Surrogate-model predictions

| Formula | Space group | Case | Method | Remark | Result |
|---|---|---|---|---|---|
| zinc-blende ZnS | F-43m | vacancy on the Zn sublattice paired with one Cu atom in an interstitial position at nearest-neighbour distance | estimated HSE06 | shallow levels aren't counted | transition level for +1/0 relative to the VBM 0.31 eV |
| 3C-SiC | F-43m | Ni at an interstitial site as a nearest neighbour of substitutional S on the C site | estimated HSE06 | - | fixed-charge binding energy for S_C(+2) + Ni_i(0) → S_C–Ni_i(+2) -0.03 eV |
| w-AlN | - | nearest-neighbor pair of a Na_i interstitial and Re on the Al site | ML-predicted HSE06 | shallow levels aren't counted | ε(+3/+2) − E_V 1.52 eV |
| wurtzite GaN | - | Ca_Ga-Sr_Ga pair | surrogate HSE06 | shallow levels aren't counted | position of the -1/-2 level above the VBM 1.31 eV |
| HfO2 | Pca21 | -1 state of vacancy-assisted Mn on Hf sites (with V_Hf), polar orthorhombic | ML-r2SCAN | - | kinetic barrier to long-range diffusion 2.85 eV |
| β-Ga2O3 | - | K_i defect immediately neighbouring Hf occupying one Ga site | surrogate HSE06 | - | fixed-charge binding energy (q = +2) -0.34 eV |
| InGaZnO4 | P2/m | S_O-V_O pair, an ordered alloy | surrogate HSE06 | shallow levels aren't counted | +4/+2 level, VBM-referenced 0.63 eV |
| monoclinic ZrO2 | P21/c | Si at a site normally held by O with an interstitial H atom as its nearest neighbour | ML-estimated HSE06 | shallow levels aren't counted | transition level above valence band (+1/-1) 3.14 eV |
| zinc-blende GaAs | - | F interstitial in the first coordination shell of a single Ga atom replacing As | ML-estimated HSE06 | - | binding energy evaluated at mid-gap 0.55 eV |
| alpha-quartz SiO2 | P3221 | Sn on the Si sublattice with an empty O lattice site as its nearest neighbour | ML-predicted HSE06 | - | complex binding energy, Sn_Si(0) + v_O(+2) → Sn_Si–v_O(+2) 1.24 eV |
| zincite (ZnO) | - | extra, interstitial F atom paired with a H interstitial | ML-HSE06 | - | neutral binding energy 3.02 eV |
| CoSi2 | - | Ca substituting Si and migrating via a Si vacancy, fluorite-type | estimated r2SCAN | - | long-range migration barrier 2.17 eV |
| θ-Al2O3 | - | interstitial Au carrying total charge +3 | ML-estimated HSE06 | - | diffusion barrier 1.19 eV |
| germanium | - | single As atom replacing Ge adjacent to Cl substituting for Ge | ML-predicted HSE06 | shallow levels aren't counted | transition level above valence band (+1/0) 0.46 eV |
| bixbyite In2O3 | Ia-3 | empty In lattice site directly beside Y occupying one In site | ML-estimated HSE06 | - | charge-conserving binding energy for Y_In(0) + v_In(0) → Y_In–v_In(0) 0.33 eV |
| rhombohedral LaAlO3 | R-3c | Ag on La's site next to F on O's site | surrogate HSE06 | - | Fermi-level-dependent binding energy at mid-gap 0.61 eV |